Surrogate-model predictions

hexagonal GaN, As_N-La_Ga pair; ML-estimated HSE06 (remark: shallow levels aren't counted); +2/+1 level relative to the VBM 0.47 eV
o-HfO2 (Pca21), complex of Si substituting for Hf and an extra, interstitial Ni atom; ML-estimated HSE06 (remark: shallow levels aren't counted); ε(+2/+1) − E_V 2.42 eV